Rough figures, taken from calculations and perturbed at random

Within approximate DFT-HSE06, the (C_{O}–Ta_{Hf}) defect complex in monoclinic ordered Hf0.5Zr0.5O2 (Pc) (modeled as an ordered alloy) (remark: some electrons of C_O–Ta_Hf(-5) may be the host's own; some electrons of Ta_Hf(-3) may be the host's own) is found to have a binding energy (positive if they attract) (C_O(-2) + Ta_Hf(-3) → C_O–Ta_Hf(-5)) of -0.24 eV.

The (Cd_{Ga}–v_{Ga}) defect complex in Ga1 N1 was studied in approximate DFT-HSE06 (remark: Cd_Ga–v_Ga(-4) may not be converged; Cd_Ga–v_Ga can rearrange into a lower defect), where its binding energy (positive if they attract) (Cd_Ga(-1) + v_Ga(-3) → Cd_Ga–v_Ga(-4)) equals -1.5 eV.

Within approximate DFT-HSE06, the (F_{C}–Ti_{Si}) defect complex in 4H-SiC is found to have a binding energy (positive if they attract) (F_C(0) + Ti_Si(0) → F_C–Ti_Si(0)) of 1.84 eV.

Within approximate DFT-HSE06, the (Ge_{In}–F_{i}) defect complex in bixbyite In2O3 (Ia-3) (remark: Ge_In–F_i can rearrange into a lower defect; F_i can rearrange into a lower defect) is found to have a binding energy (positive if they attract) (Ge_In(+1) + F_i(0) → Ge_In–F_i(+1)) of 0.27 eV.

S on C's site next to interstitial C in C (Fd-3m) was studied in approximate DFT-HSE06 (remark: the host may rearrange around S_C–C_i(0)), where its binding energy (positive if they attract) (S_C(0) + C_i(0) → S_C–C_i(0)) equals 5.63 eV.

The (Lu_{Hf}–Ta_{Hf}) defect complex in monoclinic HfO2 (P21/c) was studied in approximate DFT-HSE06, where its binding energy (positive if they attract) (Lu_Hf(0) + Ta_Hf(+1) → Lu_Hf–Ta_Hf(+1)) equals 0.02 eV.

Within approximate DFT-HSE06, Ga on Zr's site next to Hf on Zr's site in monoclinic ZrO2 (P21/c) is found to have a binding energy (positive if they attract) (between neutral defects) of 0 eV.

Within approximate DFT-HSE06, the (O_{As}–v_{Al}) defect complex in Al1 As1 (remark: v_Al can rearrange into a lower defect) is found to have a binding energy (positive if they attract) (O_As(+1) + v_Al(0) → O_As–v_Al(+1)) of 1.49 eV.